Within ML-r2SCAN meta-GGA, ZnGeSiO5 (#13) is found to have an electron effective mass m* of 0.38 m_e.
C8H10CdClBr5O2S2 (#4) was studied in ML-r²SCAN+rVV10, where its electron effective mass m* equals 4.9 m_e.
Within ML-r2SCAN meta-GGA, Mg3SiO5 (#186) is found to have an electron effective mass m* of 0.44 m_e.
CsTl2Rh3F12 (#166) was studied in ML-r2SCAN meta-GGA, where its electron effective mass m* equals 4.2 m_e.
Within ML-r2SCAN meta-GGA, Sr4N2BrCl (#166) is found to have an electron effective mass m* of 0.53 m_e.
Gd2Ni2O5 (#63) was studied in ML-r²SCAN+U, where its electron effective mass m* equals 2.55 m_e.
Within ML-r²SCAN+rVV10, NH4TcO4 (I41/a) is found to have an electron effective mass m* of 3.8 m_e.
Within ML-r2SCAN meta-GGA, Ag2Pb9(P4O13)2(P2O7)2 (#2) is found to have an electron effective mass m* of 1.68 m_e.
Within ML-r2SCAN meta-GGA, Ra(BF4)2 (#12) is found to have an electron effective mass m* of 0.61 m_e.
Mg5TeS4 (I4/mmm) was studied in ML-r2SCAN meta-GGA, where its electron effective mass m* equals 0.34 m_e.
Within ML-r2SCAN meta-GGA, Ag2C2O4 (#205) is found to have an electron effective mass m* of 4.4 m_e.
Within ML-r2SCAN meta-GGA, Am3Mg6Ta2IrO18 (#14) is found to have an electron effective mass m* of 15.1 m_e.